Machine-learning estimates for real and hypothetical materials (not first-principles results).

## Sr2CrNbO6 (P63/mmc)
ML-r2SCAN+U and PBEsol+U results
refractive index: 2.40

## amorphous Ti72W28 oxide
ML-r2SCAN+rVV10 results
remark: a learned potential made the glass
⟨CN_cation⟩: 5.39

## orthorhombic AlV<sub>2</sub>Co (Immm)
ML-r2SCAN meta-GGA results
remark: probably metallic, and in good metals electrons carry most of the heat
minimum lattice thermal conductivity κ<sub>min</sub>: 1.51 W/mK

## orthorhombic C<sub>12</sub>H<sub>12</sub>EuLiO<sub>12</sub> (C222<sub>1</sub>)
ML-r2SCAN+rVV10 results
c-axis hole effective mass: 2.39 m_0

## triclinic Bi<sub>8</sub>Mo<sub>7</sub>Se<sub>14</sub>S<sub>12</sub> (P1)
ML-r2SCAN+rVV10 results
C66: 39.2 GPa

## monoclinic Sr<sub>4</sub>Zn<sub>2</sub>Ta<sub>2</sub>O<sub>11</sub> (Cm)
ML-r2SCAN shifted to the HSE06 gap results
birefringence at 589 nm: 0.0202

## trigonal La<sub>3</sub>Mg<sub>2</sub>Al (P-3m1)
ML-r2SCAN meta-GGA results
product of electrical resistivity ρ and carrier mean free path λ: 22.8 ×10⁻¹⁶ Ω m²

## AcAlO3 (Pnma)
ML-r2SCAN+U results
P-wave velocity V<sub>P</sub>: 6.28 km s⁻¹

## monoclinic RbCaZn<sub>3</sub>BCl<sub>2</sub>O<sub>5</sub> (C2/m)
ML-r2SCAN meta-GGA results
ω<sub>LO</sub>,max: 1336 cm-1

## LaGaSi (P63/mmc)
ML-r2SCAN meta-GGA results
absorptance averaged over the solar spectrum in the opaque limit: 44.5 %

## monoclinic MgSiWO<sub>6</sub> (P2<sub>1</sub>)
ML-HSE06 hybrid DFT results
cell volume per atom: 11.0 Å^3/atom

## orthorhombic Cu<sub>3</sub>MnTe<sub>4</sub> (Pmn2<sub>1</sub>)
ML-r2SCAN+rVV10 and HSE06 results
C66: 15.2 GPa